Estimated by a model fitted to DFT

1. I4/mmm MoSi2(101) on P-42m AgIn5Se8(001): ML-r2SCAN+rVV10 (remark: this method failed a lab check: work of separation) ideal work of separation (W$_{sep}$) 0.7 J/m2